Rough figures, taken from calculations and perturbed at random

[approximate hybrid DFT (HSE06)] diamond cubic Si (space group Fd-3m), Bi on Si's site next to Pt on Si's site: binding energy of the complex (Bi_Si[+] + Pt_Si[-] -> (Bi_Si-Pt_Si)[0], positive = bound) = 0.7 eV
[approximate hybrid DFT (HSE06)] cubic diindium trioxide, Sn_In–Zr_In complex: binding energy of the complex (neutral defects, positive = bound) = -0.53 eV